ML estimates (not simulated directly).

Sc3IrGa2 (Imm2) by ML-DFT-r2SCAN => absorptive part of the interband relative permittivity at 3 eV 13.5
magnesium gold germanide (Mg2Au3Ge) (R-3m) by ML-DFT-r2SCAN => absorptive part of the interband relative permittivity at 3 eV 10.3
intermetallic Mg3Cu2Zn (Fd-3m) by ML-DFT-r2SCAN => absorptive part of the interband relative permittivity at 3 eV 5.65
intermetallic MgSr5Zn4 (P4/mmm) by ML-DFT-r2SCAN => absorptive part of the interband relative permittivity at 3 eV 4.01
La4Sb2VN2 (C2/m) by ML-r2SCAN+rVV10 => absorptive part of the interband relative permittivity at 3 eV 10.9
intermetallic BaZr24Sc3Cu4 (Cm) by ML-DFT-r2SCAN => absorptive part of the interband relative permittivity at 3 eV 13.7
Ba5VI4 (I4/m) by ML-r2SCAN+rVV10 => absorptive part of the interband relative permittivity at 3 eV 2.87
Ca2FeAs2Ru (Pmmm) by ML-DFT-r2SCAN => absorptive part of the interband relative permittivity at 3 eV 9.0
intermetallic Sr2V3W (R-3m) by ML-DFT-r2SCAN => absorptive part of the interband relative permittivity at 3 eV 12.5
intermetallic SrMg3Pt (P2_1/m) by ML-DFT-r2SCAN => absorptive part of the interband relative permittivity at 3 eV 5.82
Cr5Ba6 (P63/mcm) by ML-DFT-r2SCAN => absorptive part of the interband relative permittivity at 3 eV 8.6
silver zinc silicide (Ag5Zn6Si) (Immm) by ML-DFT-r2SCAN => absorptive part of the interband relative permittivity at 3 eV 9.5
intermetallic ErRhInSn (F-43m) by ML-DFT-r2SCAN => absorptive part of the interband relative permittivity at 3 eV 12.7
intermetallic TaNi3Y4 (I4mm) by ML-DFT-r2SCAN => absorptive part of the interband relative permittivity at 3 eV 12.5
Mg2Au6As5 (I4/mmm) by ML-DFT-r2SCAN => absorptive part of the interband relative permittivity at 3 eV 13.0
Sc2Cu2Zn3 (Cmcm) by ML-DFT-r2SCAN => absorptive part of the interband relative permittivity at 3 eV 8.5
Zr8C2N3 (C2/m) by ML-DFT-r2SCAN => absorptive part of the interband relative permittivity at 3 eV 10.8
lithium tantalum oxide (Li15Ta16O48) (R3) by ML-DFT-r2SCAN => absorptive part of the interband relative permittivity at 3 eV 0.402
vanadium zinc silicide (V4ZnSi7) (I-4m2) by ML-DFT-r2SCAN => absorptive part of the interband relative permittivity at 3 eV 18.1
intermetallic YPt2GaAl (I-4m2) by ML-DFT-r2SCAN => absorptive part of the interband relative permittivity at 3 eV 8.0
MoCuTi5Zr7C12 (R-3) by ML-DFT-r2SCAN => absorptive part of the interband relative permittivity at 3 eV 13.9
Al3Co2NiZrHf2 (Amm2) by ML-DFT-r2SCAN => absorptive part of the interband relative permittivity at 3 eV 17.5
YScHf2As4 (P2/m) by ML-DFT-r2SCAN => absorptive part of the interband relative permittivity at 3 eV 11.0
V4Si41 (F-43m) by ML-DFT-r2SCAN => absorptive part of the interband relative permittivity at 3 eV 16.9